crystal; space group; system; method; remark; result
monoclinic Li2Al4Te7; C2; -; ML-r2SCAN meta-GGA; -; compression modulus 27.2 GPa
Zn (0001) deposited on NaTaO3 (001); -; -; ML-r²SCAN+rVV10 with HSE06 band edges; -; Ec − EF at the interface 0.13 eV
triclinic C12H13N3O5; P-1; -; ML-r²SCAN+rVV10; -; formation enthalpy -0.26 eV/atom
trigonal Ti2Ag3Au3S4O4; P31m; -; ML-PBEsol with spin–orbit coupling; -; room-temperature resistivity 62 uOhm cm
orthorhombic CaSnO3 (001) covered by cubic Ca3PN (110); -; -; ML-r²SCAN+rVV10; this method failed a lab check; work of separation 1.38 J/m2
melt-quenched amorphous Nb0.75P0.25Ox; -; -; ML-r²SCAN+rVV10; a learned potential made the glass; formation energy per atom -2.71 eV/atom
P4/nmm LiOH(001) on P2/c InNbO4(010); -; -; ML-r²SCAN+rVV10 with HSE06 band edges; -; barrier height for holes going from LiOH to InNbO4 -0.37 eV
hexagonal Lu6ZrCu2Os2O11; P-6c2; for T = 300 K; ML-r2SCAN meta-GGA; -; isotopically pure lattice thermal conductivity 4.1 W/(m·K)
Mg3Sc2AlAuSe8; Cmc21; -; ML-r²SCAN+rVV10; -; electron effective mass 1.08 m0
Pt (001) deposited on VN (110); -; -; ML-r²SCAN+rVV10; this method failed a lab check; work of separation 3.66 J/m2
monoclinic Sr2Rh3PdGa4; Cc; -; ML-r2SCAN meta-GGA; -; estimated energy gap 0.00 eV
tetragonal Hf3RuCu2; P4/mmm; -; ML-r2SCAN meta-GGA; -; plasma energy 3.90 eV